# Predictions of a model fitted to DFT for known or invented materials (not simulated directly)

Within ML-r2SCAN+rVV10, the rhombohedral GeTe(11-20)/tetragonal TaO2(101) interface, coincidence cell 3 (remark: this method failed a lab check) is found to have an interfacial work of separation of 1.06 J/m2.
Within ML-r2SCAN+rVV10, the cubic LaCd(110)/A15 Cr3Si(110) interface (remark: this method failed a lab check) is found to have an interfacial work of separation of 3.16 J/m2.
Within ML-r2SCAN+rVV10, the tetragonal HgCdTe2(100) [zincblende (110)]/cubic KHgF3(100) interface (remark: this method failed a lab check) is found to have an interfacial work of separation of 0.96 J/m2.
Within ML-r2SCAN+rVV10, the CsCl-type HoHg(110)/monoclinic AlGa3N4(010) [wurtzite (11-20)] interface (remark: this method failed a lab check) is found to have an interfacial work of separation of 2.15 J/m2.
Within ML-r2SCAN+rVV10, the cubic BaSnO3(110)/half-Heusler ThNiSn(110) interface (remark: this method failed a lab check) is found to have an interfacial work of separation of 2.63 J/m2.
Within ML-r2SCAN+rVV10, the hexagonal LaCu2(0001)/zircon-type HfSiO4(100) interface (remark: this method failed a lab check) is found to have an interfacial work of separation of 1.18 J/m2.
Within ML-r2SCAN+rVV10, the trigonal SiO2(01-11)/cubic Ar(110) interface (remark: this method failed a lab check) is found to have an interfacial work of separation of 0.13 J/m2.
Within ML-r2SCAN+rVV10, the rutile IrO2(100)/rhombohedral Al2O3(0001) interface (remark: this method failed a lab check) is found to have an interfacial work of separation of 1.26 J/m2.
the fcc Rh(100)/cubic LaP(100) interface was studied in ML-r2SCAN+rVV10 (remark: this method failed a lab check), where its interfacial work of separation equals 3.29 J/m2.
C2/c Ta2O5(111) on P21/c Sr2B2O5(001) was studied in ML-r2SCAN+rVV10 (remark: this method failed a lab check), where its interfacial work of separation equals 1.33 J/m2.
Within ML-r2SCAN+rVV10, the cubic YPt3(100)/chalcopyrite CuAlTe2(110) interface (remark: this method failed a lab check) is found to have an interfacial work of separation of 2.32 J/m2.
the cubic ScAs(100)/orthorhombic LaYO3(110) interface was studied in ML-r2SCAN+rVV10 (remark: this method failed a lab check), where its interfacial work of separation equals 1.14 J/m2.